In place of calculations or measurements, all entries below give a machine-learned model's estimate of what the named method would yield. Some random noise has been added.

Next is Te at a site normally held by Si in the first coordination shell of one C atom in an interstitial position in silicon, where surrogate HSE06 puts the neutral complex binding energy at 1.17 eV.
Here the pair stabilization energy (energy saved by combining two neutral defects into a neutral complex) for interstitial Cl with Zn on the Ge sublattice as its nearest neighbour in germanium is given by surrogate HSE06 as 1.4 eV.
In the case of a single Pd interstitial trapped by a complex of one vacancy and four Ga on adjoining lattice sites in Ge, the interstitial trapping energy (energy before capture minus energy after, neutral charge states throughout) from surrogate HSE06 is about 2.8 eV.
Property: incremental binding energy (separate cluster and interstitial minus the combined complex, all neutral); system: a single In3V defect in silicon after capturing an interstitial N atom; surrogate HSE06 value: 2.9 eV.
